Values estimated by a neural network for materials that may not exist (not simulated directly)

ML-r2SCAN+rVV10 with HSE06 band edges run on PbLiCsS₂ (C2/m, no. 12), Pb-on-Li antisite, at the chemical potential limit most favorable to the defect (remark: further charges may be stable) finished: formation energy with the Fermi level at midgap = 0.6 eV
ML-r2SCAN+rVV10 with HSE06 band edges run on PbBiBS4 (P21), S vacancy, in the growth that favours it most (remark: further charges may be stable) finished: formation energy with the Fermi level at midgap = 1.0 eV
ML-r2SCAN+rVV10 with HSE06 band edges run on ordered Mg₀.₂₅Cd₀.₇₅Te (P4̄3m, no. 215), Te-on-Cd antisite, at the chemical potential limit most favorable to the defect (remark: further charges may be stable) finished: formation energy with the Fermi level at midgap = 1.6 eV
ML-r2SCAN with HSE06 band edges run on monocalcium silicate (C2/c, no. 15), F on the O site, at the chemical potential limit most favorable to the defect (remark: further charges may be stable) finished: formation energy with the Fermi level at midgap = 0.3 eV
ML-r2SCAN with HSE06 band edges run on Mn₂SnHfO₇ (C2, no. 5), H on the O site, at the chemical potential limit most favorable to the defect (remark: further charges may be stable) finished: formation energy with the Fermi level at midgap = 1.1 eV
ML-r2SCAN with HSE06 band edges run on CrLiSiO₄ (Imma, no. 74), O interstitial, at the chemical potential limit most favorable to the defect (remark: further charges may be stable) finished: formation energy with the Fermi level at midgap = 3.9 eV
ML-r2SCAN+rVV10 with HSE06 band edges run on ordered ZnTe₀.₅Se₀.₅ (Cm, no. 8), N on the Se site, at the chemical potential limit most favorable to the defect (remark: further charges may be stable) finished: formation energy with the Fermi level at midgap = 1.4 eV
ML-r2SCAN with HSE06 band edges run on GeCa₃O₄ (Cmmm, no. 65), Ge interstitial, at the chemical potential limit most favorable to the defect (remark: further charges may be stable) finished: formation energy with the Fermi level at midgap = 3.7 eV